Estimates, from a fitted model

compound | ML-estimated energy of formation [eV per atom]
AgGeI3 is -0.31
Ba2Sb is -1.0
SeH8O8 is -0.9
YCd2F7 is -3.2
Cs9In6CNCl28 is -1.7
K(CuTe)2 is -0.49
LaO2 is -3.3
SmTeO2 is -2.6
K2AlHg2Cl9 is -1.5
NaH2SBr is -0.8
Pm-3m ZnIr is -0.23
In2CF2 is -1.2
YCu0.52In1.48 is -0.54
Nb3Bi7O18 is -1.9
Rh2Se3 is -0.46
NaLiZnH2Se3 is -0.74